Output of a DFT surrogate for real and hypothetical materials (not simulated directly):

[ML-HSE06 with spin–orbit coupling] InxGa1−xAs (x = 0.375)–AlxGa1−xAs (x = 0.8125) heterointerface, strained to GaAs (001) (remark: this method failed a lab check): conduction band step from the first layer to the second layer = 0.54 eV
[ML-HSE06 with spin–orbit coupling] MgxZn1−xO (x = 0.1875)–AlxGa1−xN (x = 0.375) heterointerface, strained to GaN (10−10) (remark: this method failed a lab check): conduction band step from the first layer to the second layer = 0.49 eV